Task: estimate the ML-r2SCAN result for InPt<sub>4</sub>V<sub>4</sub> (I4/mmm).
Answer: unscreened Drude ħω_p 2.82 eV

Q: What does ML-r2SCAN with HSE06's shift give for melt-quenched amorphous Si<sub>0.6</sub>Zr<sub>0.4</sub>O<sub>2</sub> (remark: a learned potential made the glass; this method failed a lab check)?
A: The refractive index at a wavelength of 633 nm is 1.728.

Q: What does ML-r2SCAN give for Ir<sub>2</sub>AsTi (P2<sub>1</sub>/m)?
A: The reflectance at 550 nm is 52.8 %.

Q: What does ML-r2SCAN+rVV10 with HSE06 band edges give for a vacant Ce site in CeSb<sub>3</sub>S<sub>6</sub> (P2<sub>1</sub>/m) (in the growth that favours it most) (remark: further charges may be stable)?
A: The defect formation energy ΔH<sub>D</sub>,q (q = +1, E<sub>F</sub> = E<sub>V</sub>) is 1.42 eV.

Task: estimate the ML-r2SCAN result for ZnCd<sub>2</sub>Se<sub>3</sub> (Imm2).
Answer: gap to the next-higher conduction band 2.14 eV

Task: estimate the ML-r2SCAN+rVV10 result for C<sub>3</sub>H<sub>14</sub>Cl<sub>5</sub>N (Cc).
Answer: energy separation between the two highest valence bands 0.001 eV

Q: What does ML-r2SCAN give for Zn<sub>2</sub>IrMgSr (Imm2)?
A: The ħω_p (max) is 5.01 eV.

Task: estimate the ML-r2SCAN+rVV10 result for Ca<sub>6</sub>As<sub>2</sub>PCl<sub>3</sub> (C2/m).
Answer: energy of cohesion 4.23 eV atom⁻¹